Estimated by a model fitted to DFT

ML-r²SCAN+rVV10 gives Sn(110)/LaCuOS(101) (remark: this method failed a lab check: work of separation) an ideal work of separation of 0.7 J m⁻². ML-r²SCAN+rVV10 predicts that Mo2GaC(10-12)/Nb5Te4(110) has an ideal work of separation of 1.44 J m⁻². ML-r²SCAN+rVV10 predicts that TiIr3(111)/NbRh3(100) has an ideal work of separation of 5.53 J m⁻². ML-r²SCAN+rVV10 predicts that TaNi2(112)/YIr2(111) has an ideal work of separation of 4.7 J m⁻². ML-r²SCAN+rVV10 predicts that Nb3Au(110)/Ti2GaC(0001) has an ideal work of separation of 4.06 J m⁻². ML-r²SCAN+rVV10 predicts that P63/mmc V2AlC(0001) on Pmn21 Ag3PS4(010) (remark: this method failed a lab check: work of separation) has an ideal work of separation of 2.93 J m⁻². ML-r²SCAN+rVV10 predicts that hexagonal Co(0001)/CaSnF6(01-12) (remark: this method failed a lab check: work of separation) has an ideal work of separation of 0.47 J m⁻². ML-r²SCAN+rVV10 predicts that Cmcm ZrSi(111) on Fm-3m NaF(100) (remark: this method failed a lab check: work of separation) has an ideal work of separation of 0.59 J m⁻². ML-r²SCAN+rVV10 gives Bi(01-12)/BaSiF6(11-20) (remark: this method failed a lab check: work of separation) an ideal work of separation of 0.21 J m⁻². ML-r²SCAN+rVV10 predicts that B13C2(01-15)/cubic ZnS(110) (remark: this method failed a lab check: work of separation) has an ideal work of separation of 1.47 J m⁻². ML-r²SCAN+rVV10 gives MoN(10-10)/InP(100) (remark: this method failed a lab check: work of separation) an ideal work of separation of 2.14 J m⁻². ML-r²SCAN+rVV10 predicts that P42/nmc HfO2(001) on Fm-3m Cs2PbCl6(110) has an ideal work of separation of 0.44 J m⁻². ML-r²SCAN+rVV10 gives P-4m2 InGaP2(112) [zincblende (110)] on F-43m ScAuSn(110) an ideal work of separation of 1.52 J m⁻². ML-r²SCAN+rVV10 predicts that PdCu3(100)/Sr3SnO(100) has an ideal work of separation of 2.15 J m⁻². ML-r²SCAN+rVV10 predicts that NiS(10-11)/SrHg(100) has an ideal work of separation of 3.01 J m⁻². ML-r²SCAN+rVV10 gives Co2FeAl(100)/CoAl2O4(100) (remark: this method failed a lab check: work of separation) an ideal work of separation of 2.51 J m⁻².